Estimates, from a fitted model

# ML-estimated static dielectric constant; ML-estimated Debye temperature Θ_D [kelvin]; ML-estimated high-frequency dielectric constant; ML-estimated bulk modulus K [GPa]
SrBF₅ | 6.9 350 1.94 45.6
C₇H₃SbNO₅ | 5.2 250 3.37 14.3
ordered Hf₀.₇₅Zr₀.₂₅O₂ | 21 490 4.53 188
NaCaPSe₄ | 11 210 5.1 27.9
PbSn₀.₈Zr₀.₂S₃ | 44 220 9.2 37.8
BaPt₀.₁Ti₀.₉O₃ (P4mm) | 240 400 5.3 118
FePCO4 | 6.7 470 2.93 69
PrBiO₃ | 33 280 5.4 87
DyNb₀.₉₉Ta₀.₀₁O₄ | 18 430 4.59 174
Ba₃YSb₃Pb₂O₁₄ | 26 350 4.32 103
BaCsF₃ | 9 220 2.14 36.6
AsF3 | 8 190 2.27 9.1
Ta₂Zn₄O₉ | 14 390 4.04 152
SrSbClO₂ | 11 250 3.78 47.7
Tb2MgO4 | 17 450 3.81 143
Mg₂Bi₂O₅ | 24 330 4.68 78
Rb₀.₀₈K₁.₉₂O (Fm3̄m) | 9 290 2.82 32.6
Hf₀.₂₅MgZr₀.₇₅Nb₂O₈ | 24 500 4.64 175
Nd0.99Gd0.01GaO3 | 21 510 4.28 182
Ba₂YbNbEr₀.₀₁₆₂Dy₀.₀₀₁₈O₆.₀₃₆ (Fm3̄m) | 35 400 4.28 138
Ba₃MgTaNbO₉ (P3m1) | 27 440 4.29 139
Ti0.2Mn0.05Zr0.25Hf0.25Sn0.25O2 | 28 500 4.77 190
C₁.₉Cr₀.₁H₃O₂ | 3.5 320 2.48 12.5
Mg2V4SiO14 | 8 490 3.57 73
Y₀.₀₃Yb₀.₉₇F₃ | 11 360 2.39 91
Li₀.₂Na₀.₈TaO₃ (R3c) | 80 490 4.41 147
Li₂Cr₃In₉P₂O₂₄ | 15 440 3.73 143
NaNdNb₂O₇ | 44 430 4.43 102
Ca₂CoGe₂O₇ | 12 370 3.05 94
K₈InHg₂SbAs₄ | 12 170 7.0 21.2
InAs₂H₆NO₆ (P6₃mc) | 7.2 300 2.97 29.1
NaInS₂O₆ | 7.9 310 2.84 33.7